To the reader: each result here is what a machine-learned model estimates the named functional would give, not a calculation or measurement. Some random noise has been added.

Estimated r2SCAN+rVV10 predicts the relaxed separation work for Al3Sc(111) deposited over an amount of fluorine equivalent to 0.94 ML on B-terminated HfB2(0001) (remark: this method has passed no lab check, and failed one on pairs that react) to be 2.0 J/m².
For a complex of Ba at a substitutional site and Co at a substitutional site in diamond cubic Si (Fd-3m), the binding energy (positive if they attract) (between neutral defects) expected from estimated HSE06 is 2.0 eV.
Modelling magnesium on a host lattice site in the interfacial region of Zn (hcp)/Si(111) (remark: an idealized interface) with estimated r²SCAN, one finds that the best-site segregation energy is about -1.9 eV.
For As_Sc-V_O in cubic Sc2O3, we find the estimated HSE06 binding energy (positive if they attract) (between neutral defects) to be 1.5 eV.
The entry for a film of Cr(110) on Sn-terminated Zr2SnC(0001) with boron at 2/3 monolayer coverage at the interface (remark: not checked against measurements) records the estimated r²SCAN relaxed work of separation (cost per unit area of detaching the film, with the impurity on the more favourable face) as 1.9 J/m².
What does estimated r²SCAN give for the segregation energy (final minus initial energy as the dopant leaves the semiconductor interior for the best interface site) of a substitutional antimony atom located at the Si(110)/CuS2 boundary (remark: an idealized interface)? -0.4 eV.
